Machine-learning estimates, not calculations

At the ML-estimated HSE06 level, the complex formed by a silicon dopant on an indium site and a boron dopant on a gallium site in CuAu-I ordered InGaAs2 (P-4m2) (ordered arrangement of the alloy atoms) shows an E_bind for Fermi energy at the conduction band edge (positive means attraction) of -0.13 eV.

At the ML-predicted HSE06 level, the complex formed by a phosphorus dopant on a zirconium site and an aluminum dopant on a zirconium site in monoclinic ZrO2 (P2_1/c) shows an E_bind for Al_Zr (q = -1) + P_Zr (q = -3) ⇌ (Al_Zr–P_Zr) (q = -4) (positive means attraction) of 0 eV.

At the surrogate HSE06 level, the complex formed by an interstitial chromium atom and a carbon dopant on a silicon site in α-quartz SiO2 (P3_221) shows an E_bind for C_Si (q = 0) + Cr_i (q = +2) ⇌ (C_Si–Cr_i) (q = +2) (positive means attraction) of 1.42 eV.

According to ML-HSE06, the complex formed by a sodium dopant on a hafnium site and a magnesium dopant on a hafnium site in monoclinic HfO2 (P2_1/c) has an E_bind for Mg_Hf (q = -2) + Na_Hf (q = -1) ⇌ (Mg_Hf–Na_Hf) (q = -3) (positive means attraction) of 0.52 eV.

According to estimated HSE06, the complex formed by a tellurium dopant on an oxygen site and a copper dopant on a magnesium site in cubic MgO (Fm-3m) has an E_bind for neutral defects (positive means attraction) of 1.16 eV.

At the surrogate HSE06 level, the complex formed by an interstitial lithium atom and an iron dopant on an aluminum site in wurtzite AlN (P6_3mc) shows an E_bind for Fe_Al (q = 0) + Li_i (q = +1) ⇌ (Fe_Al–Li_i) (q = +1) (positive means attraction) of 0.14 eV.

According to estimated HSE06, Si on Hf's site next to interstitial F in HfZrO4 (Pc) (an ordered alloy) has an E_bind for Si_Hf (q = 0) + F_i (q = 0) ⇌ (Si_Hf–F_i) (q = 0) (positive means attraction) of 0.82 eV.

At the ML-HSE06 level, the complex formed by an interstitial hydrogen atom and a cobalt dopant on a silicon site in 4H-SiC shows an E_bind for Co_Si (q = -1) + H_i (q = +1) ⇌ (Co_Si–H_i) (q = 0) (positive means attraction) of 1.81 eV.

At the ML-HSE06 level, interstitial Fe next to interstitial vanadium (V, which isn't a vacancy) in diamond cubic Si (Fd-3m) shows an E_bind for neutral defects (positive means attraction) of 0.74 eV.

According to estimated HSE06, the complex formed by an interstitial hydrogen atom and an interstitial copper atom in zincblende AlAs (F-43m) has an E_bind for neutral defects (positive means attraction) of 2.51 eV.

According to estimated HSE06, the complex formed by an interstitial beryllium atom and a silicon-on-hafnium antisite in tetragonal HfSiO4 (I4_1/amd) has an E_bind for Si_Hf (q = -1) + Be_i (q = +2) ⇌ (Si_Hf–Be_i) (q = +1) (positive means attraction) of 2.78 eV.

According to surrogate HSE06, interstitial F next to interstitial N in C (Fd-3m) has an E_bind for Fermi energy at the conduction band edge (positive means attraction) of 0.14 eV.